These calculated values have been blurred a little, so none is exact

| Crystal | Space group | System | Method | Remark | Result |
|---|---|---|---|---|---|
| monoclinic HfO2 | - | complex of magnesium at a hafnium site and nitrogen replacing an oxygen atom | approximate HSE06 | the host may rearrange around Mg_Hf–N_O(+5); Mg_Hf–N_O(+5) may not be converged; the host may rearrange around Mg_Hf(+2); the host may rearrange around N_O(+6); N_O(+6) may not be converged | binding energy (positive if they attract) (Fermi level at the host's own trapped hole's level) 1.54 eV |
| monoclinic ZrO2 | - | nearest-neighbour configuration of one Sr atom in place of a host Zr atom and a single Nb atom replacing Zr | approximate HSE06 | - | -1/-2 thermodynamic level (from VBM) 4.23 eV |
| hexagonal La2O3 | - | substitutional N on the O sublattice next to a vacancy on the O site | approximate HSE06 | a level of N_O–v_O may be missing | (-2/-3) level measured from the valence band maximum 4.74 eV |
| BN | P63/mmc | migration of interstitial Zn, hexagonal, charge 0 | approximate r2SCAN | - | migration barrier (within the (0 0 1) plane) 0.48 eV |
| α-Al2O3 | - | extra O atom between lattice sites and the O_i defect on neighbouring sites | approximate HSE06 | O_i–O_i(-4) may not be converged | position of the -2/-4 level above the VBM 4.84 eV |
| antiferrodistortive SrTiO3 | - | substitutional Mg on the Ti site directly beside Al substituting for Ti | approximate HSE06 | sensitive to the host's soft mode; the perfect host can distort, which the reference lacks | transition level for -1/-3 relative to the VBM 1.06 eV |
| 4H-SiC | - | B on C's site next to a vacancy of Si | approximate HSE06 | B_C–v_Si(-1) can rearrange into a lower defect; B_C–v_Si can rearrange into a lower defect; v_Si can rearrange into a lower defect | complex binding energy, B_C(-1) + v_Si(0) → B_C–v_Si(-1) 1.4 eV |
| Hf0.5Zr0.5O2 in hafnia's polar orthorhombic form, with Hf and Zr in alternate (001) planes | - | complex of titanium on the hafnium site and yttrium replacing a hafnium atom | approximate HSE06 | - | energy gain upon Ti_Hf(0) + Y_Hf(0) → Ti_Hf–Y_Hf(0) 0.64 eV |
| α-quartz SiO2 | - | As_Si-C_O complex | approximate HSE06 | As_Si–C_O(-3) has rearranged away from the named sites; the host may rearrange around As_Si–C_O(-3); As_Si–C_O(-3) may not be converged; As_Si–C_O can rearrange into a lower defect | thermodynamic -1/-3 level above the valence band 6.8 eV |
| zinc-blende GaAs | F-43m | Be replacing a Ga atom paired with Ga in place of one As atom | approximate HSE06 | - | binding energy (positive if they attract) (Fermi level at the valence band's top) 0.94 eV |
| β-Si3N4 | - | P_Si substitutional defect as a nearest neighbour of the P_Si substitutional defect | approximate HSE06 | - | binding energy of the +2 complex -0.52 eV |